Estimates for ideal, clean interfaces

- CaZn2As2 (10-11) on a RbErS2 (10-11) substrate: ML-r2SCAN+rVV10 work of separation 0.64 J/m²
- HfB2 (0001) on a Ta2N (10-10) substrate: ML-r2SCAN+rVV10 work of separation 4.53 J/m²